# ML estimates for real and hypothetical materials (not first-principles results)

When the (111) surface of cubic Ca2CoNbO6 in Fm-3m (from the bulk band edges) is calculated with ML-r²SCAN+U, the ionization potential is 5.22 eV.